Estimates for ideal, clean interfaces

Formula, Functional, Remark, Work of separation [J/m²]
I4/m Ba2CaWO6(110) on F-43m CdS(100), surrogate r2SCAN+rVV10, -, 1.19
orthorhombic YAlO3(001) with a CaCu5-type ThIr5(10-10) overlayer, surrogate r2SCAN+rVV10, this method failed a lab check: work of separation, 2.32
tetragonal La2O2Te(101) with a hexagonal YSi2(10-10) overlayer, surrogate r2SCAN+rVV10, this method failed a lab check: work of separation, 0.6
hexagonal LaGa2(0001) with a tetragonal ZrH2(101) overlayer, surrogate r2SCAN+rVV10, -, 2.12